# Surrogate-model predictions (not first-principles results)

We ran ML-PBEsol with spin–orbit coupling on CrCoNiSb4Ru (P3m1) and found that its room-temperature resistivity is 46 uOhm cm.
We ran ML-r2SCAN+rVV10 on ML GaS on a Ru(10-10) electrode and found that its unrelaxed W$_{sep}$ is 1.39 J m⁻².
We ran ML-DFT (r2SCAN) on the (111) surface of tetragonal Al$_5$Co$_4$Mn (No. 83) and found that its surface energy σ is 2.20 J m⁻².
When Pnma IrGe(001) on R-3m La2GeI2(0001) is calculated with ML-r2SCAN+rVV10 with HSE06 band edges (remark: this method failed a lab check), the n-type SBH is 0.01 eV.
We ran ML-r2SCAN with HSE06 band edges on Ti$_3$Rh$_5$ on a ZnS(001) substrate (remark: this method failed a lab check) and found that its n-type SBH is 1.08 eV.
We ran ML-r2SCAN on a learned potential's paths on Sb diffusion via vacancies in orthorhombic Cs$_3$Nb$_{10}$O$_{22}$Sb (No. 52) (ion charge: 3, path: the easiest) and found that its migration barrier is 2.07 eV.
We ran ML-hybrid DFT (HSE06) on $\mathrm{N_{S}}$ in monoclinic S$_5$Te (No. 5) (remark: further charges may be stable) and found that its (+1/0) thermodynamic transition level above the valence band edge is 0.21 eV.
When monoclinic LiO$_8$S$_2$Sc (No. 15) is calculated with ML-DFT (r2SCAN), the electron effective mass m* is 5.1 m_e.
We ran ML-DFT (r2SCAN) on the (102) surface of Be7Hg4Cd4SnS16 (I-4) and found that its surface energy σ is 0.41 J m⁻².
We ran ML-r2SCAN+rVV10 on orthorhombic AsSc$_3$Se$_6$ (No. 44) and found that its estimated band gap is 0.95 eV.
When C14S4F8 (P21/c) is calculated with ML-DFT (r2SCAN), the electron effective mass m* is 3.6 m_e.
When amorphous Si44Ta39Y10Al7 oxide is calculated with ML-DFT (r2SCAN) (remark: a learned potential made the glass), the formation energy is -3.03 eV per atom.
When triclinic AgBi$_2$C$_4$NaO$_{12}$ (No. 1) (at 300 K) is calculated with ML-DFT (r2SCAN), the k$_L$ (no isotope scattering) is 0.99 W/(m K).
When Sc on Zr's site in Ba2Zr7O16 (R-3) is calculated with ML-DD-RSH-CAM (remark: further charges may be stable), the (+1/0) thermodynamic transition level above the valence band edge is 1.45 eV.
When $\mathrm{O_{H}}$ in triclinic C$_{32}$H$_{28}$N$_2$S$_4$ (No. 2) (in the growth that favours it most) is calculated with ML-r2SCAN with HSE06 band edges (remark: further charges may be stable), the formation energy (E$_F$ = E$_g$/2) is 1.35 eV.
When the (001) surface of In57Ni15Sn2Rh3 (Cmm2) is calculated with ML-RPBE, the *OH adsorption energy ΔE from RPBE is 0.01 eV.
When Fm-3m Au(110) on Pnma CaSnO3(001) is calculated with ML-r2SCAN+rVV10 with HSE06 band edges (remark: this method failed a lab check), the n-type SBH is 1.50 eV.
We ran ML-DFT (r2SCAN) on amorphous SiO2/HfO2 with an oxide layer of 75% Ca and 25% Na (remark: a learned potential made the glass; this method failed a lab check; the HfO2 is largely crystalline) and found that its threshold voltage shift is -1.096 V.
When amorphous Si50Y50 oxide is calculated with ML-DFT (r2SCAN) (remark: a learned potential made the glass), the estimated electronic band gap taking tail states into account is 4.64 eV.
When orthorhombic ClO$_3$SSc (No. 62) is calculated with ML-DFT (r2SCAN) (remark: without LO-TO splitting), the highest optical phonon frequency at Γ is 1098 cm⁻¹.
When monoclinic Mg$_2$PtSi$_6$ (No. 12) is calculated with ML-DFT (r2SCAN), the E$_f$ is -0.16 eV per atom.
We ran ML-r2SCAN+rVV10 on trigonal AlAu$_3$Br$_3$F$_3$ (No. 150) (remark: without LO-TO splitting) and found that its highest optical phonon frequency at Γ is 583 cm⁻¹.
We ran ML-DFT (r2SCAN) on amorphous Si46V43Ti11 oxide (remark: a learned potential made the glass) and found that its formation energy is -2.70 eV per atom.
When In$_{0.3125}$Ga$_{0.6875}$P/AlP$_{0.6875}$Sb$_{0.3125}$ (substrate: In$_{0.3125}$Ga$_{0.6875}$P(001)) is calculated with ML-HSE06 with spin–orbit coupling (remark: this method failed a lab check), the E$_v$(first layer) - E$_v$(second layer) is -0.41 eV.